None of the values below was calculated or measured; each is a machine-learned estimate of what the named method would yield. Some random noise has been added.

The ML-predicted r²SCAN number for the relaxed separation work (lower of the values for leaving the impurity on the film or on the substrate) of Cu(111) on Nb2C(01-11) (anti-CdI2 structure) with carbon impurities at 9.9e14 cm⁻² where the two meet (remark: not checked against measurements) is 2.73 J m⁻².
For an overlayer of Rh(001) on In2O3(110) (bixbyite structure) with 0.26 ML of fluorine at the buried interface (remark: this method failed a lab check: a work of adhesion's change between two substrates), we find the ML-predicted r2SCAN+rVV10 impurity-modified work of separation to be about 1.8 J m⁻².
Q: What is the ML-predicted r2SCAN+rVV10 relaxed film-substrate work of separation for Bi(0001) on LaScO3(010) (orthorhombic perovskite structure) with zirconium at 9.9 atoms per nm² between them (remark: this method failed a lab check: a work of adhesion's change between two substrates)? A: 2.4 J m⁻².
Within the ML-predicted r2SCAN+rVV10 approximation, the interfacial work of separation (both surfaces relaxed, impurity retained by the one that binds it more strongly) for an interface holding boron at a dose of 6.4e14 cm^-2 between Au(111) and K-terminated KMgF3(001) (cubic perovskite structure) (remark: this method failed a lab check: a work of adhesion's change between two substrates) takes the value about 0.4 J m⁻².
ML-predicted r²SCAN relaxed work of adhesion for an interface holding hydrogen at 11.3 atoms per nm² between Ag(001) and TaSi2(11-21) (C40 structure) (remark: not checked against measurements): 0.9 J m⁻².
The ML-predicted r²SCAN value of the work of adhesion (energy per area to part the interface into relaxed surfaces, leaving the impurity where the energy is lower) for C-terminated Ti3AlC(111) (antiperovskite structure) covered first with 3.3 atoms of chlorine per square nanometre and then with Ta(110) (remark: not checked against measurements) is 2.3 J m⁻².
In the ML-predicted r²SCAN description of Pt(001) on PtCoO2(11-20) (delafossite structure) with an amount of aluminum equivalent to 3/4 ML trapped beneath the film (remark: not checked against measurements), the relaxed separation energy per unit area is 3.33 J m⁻².
The ML-predicted r²SCAN prediction for the relaxed separation energy per unit area of the interface between W(110) and Y2SiO5(-111) (X2 oxyorthosilicate structure) containing 9.2 atoms/nm² of boron (remark: not checked against measurements) is about 1.30 J m⁻².
Our ML-predicted r²SCAN estimate of the work of separation after relaxation for Cu(001) deposited over 10.4 atoms/nm² of aluminum on MoB(112) (α-MoB structure) (remark: not checked against measurements) is 2.94 J m⁻².
Property: relaxed separation work (lower of the values for leaving the impurity on the film or on the substrate); system: a film of Ru(0001) on PdCoO2(01-12) (delafossite structure) with 0.58 ML of nitrogen at the interface (remark: not checked against measurements); ML-predicted r²SCAN value: 1.37 J m⁻².
Here the separation energy per unit area (after relaxation, impurity kept on the side that minimizes the energy) for the Sr(111)/W-terminated WC(0001) (tungsten carbide structure) boundary decorated with carbon at 5.1 atoms per nm² (remark: not checked against measurements) is given by ML-predicted r²SCAN as 2.5 J m⁻².
The separation energy per unit area (after relaxation, impurity kept on the side that minimizes the energy) obtained with ML-predicted r2SCAN+rVV10 for Au(111)/NbC(110) (rock salt structure) with 5.0e14 atoms/cm² of oxygen between film and substrate (remark: this method has passed no lab check, and failed one on pairs that react) is 0.9 J m⁻².
With the ML-predicted r²SCAN functional, the relaxed work of separation (cost per unit area of detaching the film, with the impurity on the more favourable face) for W(110) on YF3(001) (β-YF3 structure) with chromium at a dose of 4.6e14 cm^-2 where the two meet (remark: not checked against measurements) works out to 1.1 J m⁻².
The entry for Sn(100) on CoSi2(111) (fluorite structure) with 2.5e14 atoms/cm² of fluorine between them (remark: not checked against measurements) records the ML-predicted r²SCAN relaxed work of adhesion as 0.79 J m⁻².
Evaluating the interfacial work of separation (both surfaces relaxed, impurity retained by the one that binds it more strongly) for an overlayer of Ag(001) on IrO2(100) (rutile structure) with 0.90 ML of oxygen at the buried interface (remark: this method has passed no lab check, and failed one on pairs that react) with ML-predicted r2SCAN+rVV10 gives 2.94 J m⁻².
